Output of a DFT surrogate for materials that may not exist (not first-principles results)

When Zr2As2HCl [R-3m, rhombohedral] (at 300 K) is calculated with ML-r2SCAN+rVV10, the coherence contribution to lattice thermal conductivity in percent is 1.0.
When UGe3Se3S2 [P-1, triclinic] (at 300 K) is calculated with ML-r2SCAN, the coherence contribution to lattice thermal conductivity in percent is 5.8.
When Am2Be2GeO7 [P-42_1m, tetragonal] (at 300 K) is calculated with ML-r2SCAN, the coherence contribution to lattice thermal conductivity in percent is 6.4.
We ran ML-r2SCAN on the iron rhodium selenide FeRh2Se4 [Fd-3m, cubic] (at 300 K) and found that its coherence contribution to lattice thermal conductivity in percent is 1.9.
When La2HfO5 [Pnma] (at 300 K) is calculated with ML-r2SCAN, the coherence contribution to lattice thermal conductivity in percent is 15.6.
When Gd2GeCa4(CN2) [P2_1/c, monoclinic] (at 300 K) is calculated with ML-r2SCAN, the coherence contribution to lattice thermal conductivity in percent is 11.6.
We ran ML-r2SCAN on the sodium rhodium oxide NaRhO2 [R-3m, rhombohedral] (at 300 K) and found that its coherence contribution to lattice thermal conductivity in percent is 0.4.
When the lanthanum copper zinc arsenide LaCuZnAs2 [P3m1, trigonal] (at 300 K) is calculated with ML-r2SCAN, the coherence contribution to lattice thermal conductivity in percent is 4.2.
We ran ML-r2SCAN+U on the manganese palladium oxide MnPdO3 [P2_1/c, monoclinic] (at 300 K) and found that its coherence contribution to lattice thermal conductivity in percent is 3.7.
When the barium selenide BaSe2 [I4/mcm, tetragonal] (at 300 K) is calculated with ML-r2SCAN+rVV10, the coherence contribution to lattice thermal conductivity in percent is 4.9.
When Ba3Cd3TeW2O15 [R-3c, rhombohedral] (at 300 K) is calculated with ML-r2SCAN, the coherence contribution to lattice thermal conductivity in percent is 25.4.
When Fe2O5 [Pmmn] (at 300 K) is calculated with ML-r2SCAN+U+rVV10, the coherence contribution to lattice thermal conductivity in percent is 3.2.
We ran ML-r2SCAN on the manganese rhodium oxide MnRh2O4 [Fd-3m, cubic] (at 300 K) and found that its coherence contribution to lattice thermal conductivity in percent is 1.1.
We ran ML-r2SCAN on SmPS [Pnma, orthorhombic] (at 300 K) and found that its coherence contribution to lattice thermal conductivity in percent is 2.3.
When P4Te3Se3 [Cm, monoclinic] (at 300 K) is calculated with ML-r2SCAN+rVV10, the coherence contribution to lattice thermal conductivity in percent is 9.6.
When the barium cadmium tungsten oxide Ba9Cd3W8O36 [C2, monoclinic] (at 300 K) is calculated with ML-r2SCAN, the coherence contribution to lattice thermal conductivity in percent is 28.8.
We ran ML-r2SCAN+rVV10 on As2SeS2 [P21/c] (at 300 K) and found that its coherence contribution to lattice thermal conductivity in percent is 5.3.
We ran ML-r2SCAN on In5P3S3 [Pmm2, orthorhombic] (at 300 K) and found that its coherence contribution to lattice thermal conductivity in percent is 1.4.
When CaHI [P4/nmm] (at 300 K) is calculated with ML-r2SCAN+rVV10, the coherence contribution to lattice thermal conductivity in percent is 2.8.
We ran ML-r2SCAN on the cesium platinum sulfide CsPt2S3 [R-3m, rhombohedral] (at 300 K) and found that its coherence contribution to lattice thermal conductivity in percent is 3.2.
We ran ML-r2SCAN+U on MgCoRh4S8 [I-4m2] (at 300 K) and found that its coherence contribution to lattice thermal conductivity in percent is 1.2.
We ran ML-r2SCAN on Hg2ScSbO6 [P2_1/c, monoclinic] (at 300 K) and found that its coherence contribution to lattice thermal conductivity in percent is 14.1.
When Sr2PbGeO6 [P2_1/c, monoclinic] (at 300 K) is calculated with ML-r2SCAN+U, the coherence contribution to lattice thermal conductivity in percent is 19.4.
When Ti7GeO16 [Cm, monoclinic] (at 300 K) is calculated with ML-r2SCAN, the coherence contribution to lattice thermal conductivity in percent is 19.8.
We ran ML-r2SCAN on RbZn2(BO3)I2 [R32, rhombohedral] (at 300 K) and found that its coherence contribution to lattice thermal conductivity in percent is 16.6.
We ran ML-r2SCAN on Sr2Sb2O7 [Fd-3m, cubic] (at 300 K) and found that its coherence contribution to lattice thermal conductivity in percent is 5.1.
When ZnNiPdO3F2 [P2/m, monoclinic] (at 300 K) is calculated with ML-r2SCAN, the coherence contribution to lattice thermal conductivity in percent is 2.9.
We ran ML-r2SCAN+rVV10 on Ca2Cd2P2Se [R-3m, rhombohedral] (at 300 K) and found that its coherence contribution to lattice thermal conductivity in percent is 3.9.
When Ca2MnWO6 [R3] (at 300 K) is calculated with ML-r2SCAN+U, the coherence contribution to lattice thermal conductivity in percent is 10.8.
We ran ML-r2SCAN on Na2BiRhF8 [P4/m] (at 300 K) and found that its coherence contribution to lattice thermal conductivity in percent is 34.1.
We ran ML-r2SCAN+rVV10 on MnNCl [R-3m, rhombohedral] (at 300 K) and found that its coherence contribution to lattice thermal conductivity in percent is 0.4.
When the zinc beryllium selenide Zn3BeSe4 [P-43m, cubic] (at 300 K) is calculated with ML-r2SCAN, the coherence contribution to lattice thermal conductivity in percent is 1.1.